Ta2O5 (C2/c), F on O's site, in the growth that favours it most by ML-r2SCAN with HSE06 band edges (remark: further charges may be stable) => formation energy ΔE<sub>f</sub> with the Fermi level at the center of the bandgap -1.4 eV
Ba<sub>2</sub>Ca<sub>3</sub>Be<sub>6</sub>Sn<sub>2</sub>O<sub>15</sub> (Cmce) by ML-r2SCAN (remark: without LO-TO splitting) => top zone-centre optical mode 965 cm-1